Predictions of a model fitted to DFT for real and hypothetical materials

We ran ML-r²SCAN, quasi-harmonic to first order on ZrMoO₅ (space group C222₁) and found that its r2SCAN-calculated average linear thermal expansivity at room temperature is 5.3 10⁻⁶/K.

When V₉InTc₃Pd (space group P3̄m1) is calculated with ML-r²SCAN, quasi-harmonic to first order, the r2SCAN-calculated average linear thermal expansivity at room temperature is 7.2 10⁻⁶/K.

When Ag₆AlF₁₂ (space group R3̄) is calculated with ML-r²SCAN, quasi-harmonic to first order, the r2SCAN-calculated average linear thermal expansivity at room temperature is 18.6 10⁻⁶/K.

We ran ML-r²SCAN, quasi-harmonic to first order on Na5CuO2Se (space group P4/mmm) and found that its r2SCAN-calculated average linear thermal expansivity at room temperature is 25.2 10⁻⁶/K.

We ran ML-r2SCAN meta-GGA on MnCuBi (space group P4/nmm) and found that its average linear thermal expansion coefficient at room temperature is 20.4 10⁻⁶/K.

When Co5Al4Sn (space group P4/mmm) is calculated with ML-r²SCAN, quasi-harmonic to first order, the r2SCAN-calculated average linear thermal expansivity at room temperature is 11.0 10⁻⁶/K.

We ran ML-r²SCAN, quasi-harmonic to first order on Mn₄Ni₂N₇ (space group R3) and found that its r2SCAN-calculated average linear thermal expansivity at room temperature is 6.8 10⁻⁶/K.

We ran ML-r²SCAN, quasi-harmonic to first order on Ca₄SiS₂ (space group Cmmm) and found that its r2SCAN-calculated average linear thermal expansivity at room temperature is 14.8 10⁻⁶/K.

We ran ML-r²SCAN, quasi-harmonic to first order on Sr₆Si₅N₂ (space group Pmmn) and found that its r2SCAN-calculated average linear thermal expansivity at room temperature is 11.6 10⁻⁶/K.

We ran ML-r²SCAN, quasi-harmonic to first order on SrPd6Al12 (space group R-3m) and found that its r2SCAN-calculated average linear thermal expansivity at room temperature is 10.9 10⁻⁶/K.

When CaB2Ta14 (space group Cmm2) is calculated with ML-r²SCAN, quasi-harmonic to first order, the r2SCAN-calculated average linear thermal expansivity at room temperature is 6.1 10⁻⁶/K.

We ran ML-r²SCAN, quasi-harmonic to first order on ZnB₃As₃Se (space group R3m) and found that its r2SCAN-calculated average linear thermal expansivity at room temperature is 5.9 10⁻⁶/K.

We ran ML-r2SCAN meta-GGA on SnO (space group P6̄2m) and found that its average linear thermal expansion coefficient at room temperature is 16.2 10⁻⁶/K.

We ran ML-r²SCAN, quasi-harmonic to first order on CuGe2 (space group Immm) and found that its r2SCAN-calculated average linear thermal expansivity at room temperature is 20.3 10⁻⁶/K.

When Cr7Ga (space group Im-3m) is calculated with ML-r²SCAN, quasi-harmonic to first order, the r2SCAN-calculated average linear thermal expansivity at room temperature is 12.1 10⁻⁶/K.

We ran ML-r2SCAN meta-GGA on CrTi (space group P2₁3) and found that its average linear thermal expansion coefficient at room temperature is 9.9 10⁻⁶/K.

When La₄Zr₃O₁₂ (space group R3̄) is calculated with ML-r²SCAN, quasi-harmonic to first order, the r2SCAN-calculated average linear thermal expansivity at room temperature is 9.3 10⁻⁶/K.

When Y₃Fe₆Sb₂ (space group Im3̄m) is calculated with ML-r²SCAN, quasi-harmonic to first order, the r2SCAN-calculated average linear thermal expansivity at room temperature is 12.8 10⁻⁶/K.

When AgNiOs (space group Pnma) is calculated with ML-r²SCAN, quasi-harmonic to first order, the r2SCAN-calculated average linear thermal expansivity at room temperature is 11.3 10⁻⁶/K.

When Bi₄GeS₇ (space group Cm) is calculated with ML-r2SCAN meta-GGA, the average linear thermal expansion coefficient at room temperature is 16.6 10⁻⁶/K.

When KAlSiTe₂S₂ (space group R3) is calculated with ML-r²SCAN+rVV10, the average linear thermal expansion coefficient at room temperature is 19.9 10⁻⁶/K.

When Fe₃SiNi₄B₆ (space group Pmmn) is calculated with ML-r2SCAN meta-GGA, the average linear thermal expansion coefficient at room temperature is 8.6 10⁻⁶/K.

When YMgSn (space group Pnma) is calculated with ML-r²SCAN, quasi-harmonic to first order, the r2SCAN-calculated average linear thermal expansivity at room temperature is 13.4 10⁻⁶/K.

We ran ML-r²SCAN, quasi-harmonic to first order on Co₃BMo₃AuN₆ (space group C222₁) and found that its r2SCAN-calculated average linear thermal expansivity at room temperature is 5.5 10⁻⁶/K.

When Eu₃V₂Ni₄Ge₁₁ (space group P4mm) is calculated with ML-r²SCAN, quasi-harmonic to first order, the r2SCAN-calculated average linear thermal expansivity at room temperature is 12.7 10⁻⁶/K.

When BaLa₃Se₂O₂ (space group R3̄m) is calculated with ML-r²SCAN, quasi-harmonic to first order, the r2SCAN-calculated average linear thermal expansivity at room temperature is 11.8 10⁻⁶/K.

When GaGe₄Rh₂Au (space group P6₃) is calculated with ML-r²SCAN, quasi-harmonic to first order, the r2SCAN-calculated average linear thermal expansivity at room temperature is 11.5 10⁻⁶/K.

When TaNb4Si3 (space group I4/mcm) is calculated with ML-r²SCAN, quasi-harmonic to first order, the r2SCAN-calculated average linear thermal expansivity at room temperature is 6.4 10⁻⁶/K.

We ran ML-r²SCAN, quasi-harmonic to first order on Zn₁₃Mn₃ (space group Fm3̄m) and found that its r2SCAN-calculated average linear thermal expansivity at room temperature is 21.9 10⁻⁶/K.

When Mo3Se4 (space group R-3) is calculated with ML-r2SCAN meta-GGA, the average linear thermal expansion coefficient at room temperature is 10.6 10⁻⁶/K.

We ran ML-r²SCAN, quasi-harmonic to first order on CsRb₃O₂ (space group Pn3̄m) and found that its r2SCAN-calculated average linear thermal expansivity at room temperature is 29.8 10⁻⁶/K.

We ran ML-r²SCAN+U on GeTiO₃ (space group R3̄) and found that its average linear thermal expansion coefficient at room temperature is 11.7 10⁻⁶/K.